calcium metavanadate (space group C2/m)
functional: ML-r²SCAN+rVV10
bulk modulus B_0: 52 GPa

LiSbPuS4 (space group Cm)
functional: ML-HSE06
high-frequency dielectric constant: 8

AlSb (space group P63mc), N on Sb's site
functional: ML-r²SCAN+rVV10 with HSE06 band edges
remark: further charges may be stable
acceptor level (-/0) above E_v: 1.3 eV

Mg3HgS4 (space group Pmn2_1), carbon at the sulfur position, in the growth that favours it most
functional: ML-r²SCAN with HSE06 band edges
remark: further charges may be stable
defect formation enthalpy with the Fermi energy at midgap: 5.6 eV